Within ML-r2SCAN meta-GGA, rhombohedral Al31IrO48 (space group R3) is found to have a heat of formation of -3.2 eV per atom.

Within ML-r2SCAN+rVV10, monoclinic Bi2GeSc2SeY2 (space group C2/m) is found to have a heat of formation of -1.2 eV per atom.

orthorhombic Cl4Cs2MoO2 (space group Imm2) was studied in ML-r2SCAN meta-GGA, where its heat of formation equals -2.0 eV per atom.

Within ML-r2SCAN meta-GGA, Cu2Ga2O5 (space group Cmc21) is found to have a heat of formation of -1.4 eV per atom.